Surrogate-model predictions

diamond, Si_C-Li_i pair / ML-predicted HSE06 / neutral-state association energy: 0.49 eV
θ-Al2O3, Cu interstitial beside a vacancy on the Al site / ML-predicted HSE06 / pair binding energy for a Fermi level at mid-gap: 3.24 eV
polar orthorhombic HfO2, single Na interstitial and the Sc_Hf substitutional defect side by side / surrogate HSE06 / fixed-charge binding energy (q = 0): 0.45 eV
cubic Y2O3 (Ia-3), complex of Ga substituting for Y and an extra, interstitial Cl atom / surrogate HSE06 / binding energy of the neutral pair: 0.77 eV
monoclinic ZrO2 (P21/c), one Ga atom in place of a host O atom adjacent to a single F atom replacing O / ML-HSE06 / energy lowering upon pairing, F_O(+1) + Ga_O(-1) → F_O–Ga_O(0): 0.58 eV
Hf0.5Zr0.5O2 in hafnia's polar orthorhombic form, with Hf and Zr in alternate (001) planes, Cu_i interstitial paired with interstitial nitrogen / ML-predicted HSE06 / reaction energy gain for Cu_i(+1) + N_i(+1) → Cu_i–N_i(+2): 0.41 eV
4H-SiC (P63mc), Se on Si's site next to interstitial Be / surrogate HSE06 / binding energy (positive if they attract) (Fermi level at the conduction band's bottom): 1.03 eV
Si-I, As_Si-Co_i complex / estimated HSE06 / binding energy (positive if they attract) (between neutral defects): 0.22 eV
rutile SnO2, Mg on Sn's site next to interstitial H / ML-predicted HSE06 / binding energy (positive if they attract) (Mg_Sn(-1) + H_i(+1) → Mg_Sn–H_i(0)): 1.06 eV
2H-WS2, substitutional Mg on the W site immediately neighbouring Hf occupying one W site / ML-predicted HSE06 / binding energy evaluated at mid-gap: 0.02 eV
zinc-blende GaAs, nearest-neighbour configuration of an extra Mn atom between lattice sites and a single B atom replacing Ga / ML-estimated HSE06 / binding energy with the Fermi level at the valence band's top: 0.16 eV
wurtzite GaN, Zr in place of one Ga atom beside W in place of one Ga atom / ML-predicted HSE06 / pair binding energy (W_Ga(+2) + Zr_Ga(+1) → W_Ga–Zr_Ga(+3)): -0.75 eV
zinc-blende SiGe (F-43m), F interstitial with one Sb atom in place of a host Si atom as its nearest neighbour, an ordered alloy / ML-predicted HSE06 / binding energy (positive if they attract) (Sb_Si(+1) + F_i(-1) → Sb_Si–F_i(0)): 0.41 eV
wurtzite ZnO, Li_i interstitial next to interstitial Na / surrogate HSE06 / binding energy at E_F = the conduction band's bottom: -0.35 eV
cubic GaP, Lu_Ga substitutional defect and substitutional Ga on the P site side by side / surrogate HSE06 / pair binding energy (Ga_P(-1) + Lu_Ga(0) → Ga_P–Lu_Ga(-1)): 0.11 eV
w-AlN, single P atom replacing N in the first coordination shell of the N_i defect / surrogate HSE06 / binding energy evaluated at the valence band's top: 2.05 eV
β-Ga2O3, complex of Nb at a Ga site and Se on the O site / ML-estimated HSE06 / charge-conserving binding energy for Nb_Ga(+2) + Se_O(0) → Nb_Ga–Se_O(+2): -0.11 eV
α-quartz SiO2, complex of an extra Cu atom between lattice sites and a vacancy left by a missing Si atom at nearest-neighbour separation / ML-predicted HSE06 / binding energy (positive if they attract) (between neutral defects): 6.6 eV
germanium, substitutional Cl on the Ge sublattice next to the Ge vacancy / surrogate HSE06 / binding energy for all-neutral constituents: 3.61 eV
rock-salt MgO, H_i defect as a nearest neighbour of Zr substituting for Mg / ML-predicted HSE06 / stabilization energy of the pair in Zr_Mg(0) + H_i(-1) → Zr_Mg–H_i(-1): 0.75 eV
crystalline InGaZnO4, with Ga and Zn ordered in rows, W on the Zn sublattice and substitutional N on the O site on neighbouring sites / ML-predicted HSE06 / binding energy (positive if they attract) (N_O(0) + W_Zn(+2) → N_O–W_Zn(+2)): 1.72 eV
rutile TiO2, As substituting for O next to substitutional Ca on the Ti sublattice / surrogate HSE06 / binding energy for As_O(+3) + Ca_Ti(-2) → As_O–Ca_Ti(+1): 0.7 eV